Neural-network predictions for real and hypothetical materials (not calculations)

* Sr2GaAg2 (space group C2/m): ML-r2SCAN shear modulus 14.4 GPa
* CrCuAu (space group I-42m, #121): ML-r2SCAN shear modulus 47.9 GPa
* HfZr₃C₂ (space group Cmmm, #65): ML-r2SCAN shear modulus 79 GPa
* Ag₃TeS (space group P-3, #147): ML-r2SCAN+rVV10 shear modulus 10.6 GPa
* CBr₂F₂ (space group Fdd2, #43): ML-r2SCAN+rVV10 shear modulus 3.92 GPa
* Cu₆VWSe₈ (space group F-43m, #216): ML-r2SCAN shear modulus 20.3 GPa
* Fr2NiH4 (space group P42/mnm): ML-r2SCAN shear modulus 5.9 GPa
* Y5CuSb2Te5 (space group I4/mmm): ML-r2SCAN shear modulus 33.4 GPa
* BaCa₂CdO₄ (space group R-3m, #166): ML-r2SCAN shear modulus 50 GPa
* Sr₅₃Sn₂₇ (space group F-43m, #216): ML-r2SCAN shear modulus 15.8 GPa
* Mg3BeS4 (space group I-42m): ML-r2SCAN shear modulus 28.0 GPa
* Rh4In (space group I4/m): ML-r2SCAN shear modulus 91 GPa